Machine-learning estimates, not calculations

Within ML-r2SCAN+rVV10, tetragonal CuInSe2(110) covered by orthorhombic Ba2ZnAs2(010) is found to have a W_sep of 0.7 J/m2.

Within ML-r2SCAN+rVV10, spinel ZnCr2O4(100) covered by CrSi2-type TaGe2(0001) (remark: this method failed a lab check: work of separation) is found to have a W_sep of 2.23 J/m2.